Estimates, from a fitted model

Columns: ML-estimated modulus of elasticity [GPa]; ML-estimated Debye temperature [K]; ML-estimated volume per atom [Å³]; ML-estimated shear modulus [GPa]; ML-estimated total thermal conductivity [W/(m K)]
HfAl4C4 | 291 649 11.66 121 10
IrS | 183 279 15.41 71 32
HfNbTaTiVN5 | 419 585 10.44 170 12
Ta0.33Fe0.335Rh0.0034Al0.3317 | 247 395 14.37 95 7.7
SNi2 | 137 367 12.52 52 10
Zn0.92Co0.08O | 120 421 11.89 44.9 12
AsAuO4 | 38.3 201 15.01 15.1 7.0
Ag2Au (Pbca, #61) | 91 207 16.94 32.6 270
H3Zr2Cu3N2 | 180 438 10.06 70 13
H4Te4 | 16.9 146 22.7 6.7 3.0
V0.5Ni0.5 (Fm-3m, #225) | 196 427 12.18 76 32
Ga6P (R-3m, #166) | 91 291 20.4 36.5 18
K0.375Cs0.875Sc7.25Ca3.5Se15 | 68 254 25.3 26.9 1.7
Ir0.58Rh0.36Se1.84S0.16 (Pa-3, #205) | 119 247 18.33 46.1 2.6
TaTiFe (Im-3m, #229) | 196 333 15.17 72 17
Al4Fe9 | 191 486 12.30 75 31
Ru(FeB)2 | 308 538 9.55 121 19
C0.8536N0.0264V | 419 846 9.65 178 21
Gd0.15Lu0.85 | 69 180 29.6 28.1 10
Al0.335Ta0.3234Nb0.0066Ni0.335 | 206 347 14.55 78 9
Co0.68Fe0.32N | 166 471 9.77 62 25
Sm2Pb2O7 | 182 376 14.12 71 1.8
Sc1.8Gd0.2Si2O7 | 204 666 11.71 75 5.7
Ta2.82Mn0.18 | 195 262 17.75 73 27